Properties predicted by machine learning for known or invented materials (not simulated directly):

We ran ML-DFT-r2SCAN on Ba4GeBi [P-1] and found that its root-mean-square Fermi velocity is 2.75 ×10⁵ m/s.
We ran ML-DFT-r2SCAN on Y6CP2 [No. 162] and found that its root-mean-square Fermi velocity is 2.57 ×10⁵ m/s.
When NaSr2Au4 [P-1] is calculated with ML-DFT-r2SCAN, the root-mean-square Fermi velocity is 6.22 ×10⁵ m/s.
When intermetallic BaTi9Ga3 [No. 12] is calculated with ML-DFT-r2SCAN, the root-mean-square Fermi velocity is 1.66 ×10⁵ m/s.
When Y5Zr3N8 (yttrium zirconium nitride) [No. 166] is calculated with ML-DFT-r2SCAN, the root-mean-square Fermi velocity is 8.8 ×10⁵ m/s.
We ran ML-DFT-r2SCAN on intermetallic MnNi2Ir3 [No. 65] and found that its root-mean-square Fermi velocity is 3.07 ×10⁵ m/s.
We ran ML-DFT-r2SCAN on intermetallic Zr3Ta2Co5Cu5 [No. 62] and found that its root-mean-square Fermi velocity is 2.00 ×10⁵ m/s.
We ran ML-r2SCAN+U+rVV10 on MoF [C2/c] and found that its root-mean-square Fermi velocity is 4.14 ×10⁵ m/s.
We ran ML-DFT-r2SCAN on intermetallic HfTi8 [No. 139] and found that its root-mean-square Fermi velocity is 3.24 ×10⁵ m/s.
We ran ML-DFT-r2SCAN on NbAgPtAl [P4mm] and found that its root-mean-square Fermi velocity is 5.98 ×10⁵ m/s.
When intermetallic Pt6Au2Rh [No. 12] is calculated with ML-DFT-r2SCAN, the root-mean-square Fermi velocity is 3.35 ×10⁵ m/s.
When intermetallic Sr2Al7Sn [No. 115] is calculated with ML-DFT-r2SCAN, the root-mean-square Fermi velocity is 9.2 ×10⁵ m/s.
We ran ML-DFT-r2SCAN on BaCaSn4 [Imm2] and found that its root-mean-square Fermi velocity is 5.99 ×10⁵ m/s.
When Rb3Mn4F12 (rubidium manganese fluoride) [No. 229] is calculated with ML-r2SCAN+U, the root-mean-square Fermi velocity is 3.15 ×10⁵ m/s.
When In2AuSi2 (indium gold silicide) [No. 127] is calculated with ML-DFT-r2SCAN, the root-mean-square Fermi velocity is 9.5 ×10⁵ m/s.
We ran ML-DFT-r2SCAN on Ca8Mg2Al3Si24 [R-3m] and found that its root-mean-square Fermi velocity is 4.37 ×10⁵ m/s.
When AlB8 (aluminum boride) [No. 6] is calculated with ML-DFT-r2SCAN, the root-mean-square Fermi velocity is 5.59 ×10⁵ m/s.
When intermetallic MgIr9In2 [No. 123] is calculated with ML-DFT-r2SCAN, the root-mean-square Fermi velocity is 3.38 ×10⁵ m/s.
We ran ML-r2SCAN+rVV10 on intermetallic Ca3ZnIn [No. 63] and found that its root-mean-square Fermi velocity is 5.38 ×10⁵ m/s.
We ran ML-DFT-r2SCAN on intermetallic AcFe2Al9 [No. 40] and found that its root-mean-square Fermi velocity is 2.13 ×10⁵ m/s.
When AgZnIn2Te4 (silver zinc indium telluride) [No. 42] is calculated with ML-r2SCAN+rVV10, the root-mean-square Fermi velocity is 6.92 ×10⁵ m/s.
When Zn4AuBi [Immm] is calculated with ML-DFT-r2SCAN, the root-mean-square Fermi velocity is 10.2 ×10⁵ m/s.
We ran ML-DFT-r2SCAN on Ca6Sm3In8Cu4 [Cmmm] and found that its root-mean-square Fermi velocity is 4.33 ×10⁵ m/s.
We ran ML-DFT-r2SCAN on intermetallic BaCo2ZnGa [No. 160] and found that its root-mean-square Fermi velocity is 3.35 ×10⁵ m/s.
When intermetallic Yb2ScNb3Hg3 [No. 44] is calculated with ML-DFT-r2SCAN, the root-mean-square Fermi velocity is 2.21 ×10⁵ m/s.
When Nb4W3V4 [C2/m] is calculated with ML-DFT-r2SCAN, the root-mean-square Fermi velocity is 3.58 ×10⁵ m/s.
When Y3Mg24Ga21Cu8Si14Pd2 [No. 25] is calculated with ML-DFT-r2SCAN, the root-mean-square Fermi velocity is 7.09 ×10⁵ m/s.
When Br2Pd2Ga [Fdd2] is calculated with ML-DFT-r2SCAN, the root-mean-square Fermi velocity is 2.79 ×10⁵ m/s.
When Sc3Ti13Au3N3 (scandium titanium gold nitride) [No. 12] is calculated with ML-DFT-r2SCAN, the root-mean-square Fermi velocity is 1.86 ×10⁵ m/s.
When Zr3VAs8 [P3m1] is calculated with ML-r2SCAN+rVV10, the root-mean-square Fermi velocity is 3.86 ×10⁵ m/s.
When Zr5Sb3Se [P63/mcm] is calculated with ML-DFT-r2SCAN, the root-mean-square Fermi velocity is 3.36 ×10⁵ m/s.
When Ta6V3Sn6Se22S2 [No. 12] is calculated with ML-r2SCAN+rVV10, the root-mean-square Fermi velocity is 2.59 ×10⁵ m/s.